Predictions of a model fitted to DFT for known or invented materials (not simulated directly).

[ML-r2SCAN+rVV10] strontium calcium bismuth oxide (Sr2Ca2Bi2O) (No. 139): F_vib including zero-point energy at 100 K = 20.3 meV per atom